Estimated by a model fitted to DFT

With surrogate r2SCAN+rVV10, we obtain for the Pd(100) (Fm-3m)/Nd2O3(0001) (P-3m1) interface (remark: this method failed a lab check: work of separation) a work of separation of 1.5 J/m².
Calculations on the MoO2(001) (P42/mnm)/Cs2HgO2(001) (I4/mmm) interface with surrogate r2SCAN+rVV10 (remark: this method failed a lab check: work of separation) yield a work of separation of 0.5 J/m².
Calculations on the Ti2GaN(0001) (P63/mmc)/CdCl2(0001) (R-3m) interface with surrogate r2SCAN+rVV10 (remark: this method failed a lab check: work of separation) yield a work of separation of 1.9 J/m².
With surrogate r2SCAN+rVV10, we obtain for P-3m1 NiTe2(0001) on C2/m Nb2Se(100) a work of separation of 1.3 J/m².
Calculations on Fm-3m Pt(110) on Pm-3n V3Sb(110) with surrogate r2SCAN+rVV10 yield a work of separation of 7 J/m².
With surrogate r2SCAN+rVV10, we obtain for Fm-3m Pt(100) on I41/amd YSi2(101) a work of separation of 4.8 J/m².
With surrogate r2SCAN+rVV10, we obtain for the Sn(101) (I41/amd)/TaB(111) (Cmcm) interface a work of separation of 2.4 J/m².
Calculations on the HfSi(210) (Pnma)/Hf2Si(101) (I4/mcm) interface with surrogate r2SCAN+rVV10 yield a work of separation of 3 J/m².
With surrogate r2SCAN+rVV10, we obtain for the Ni3N(10-11) (P6322)/KH(100) (Fm-3m) interface (remark: this method failed a lab check: work of separation) a work of separation of 1.4 J/m².
With surrogate r2SCAN+rVV10, we obtain for the ZnSnP2(110) (I-42d)/NaErS2(0001) (R-3m) interface a work of separation of 0.3 J/m².
With surrogate r2SCAN+rVV10, we obtain for the Ti2AlC(0001) (P63/mmc)/KLaO2(10-14) (R-3m) interface (remark: this method failed a lab check: work of separation) a work of separation of 1.4 J/m².
With surrogate r2SCAN+rVV10, we obtain for the Ta3B2(100) (P4/mbm)/FeSn(0001) (P6/mmm) interface a work of separation of 4.5 J/m².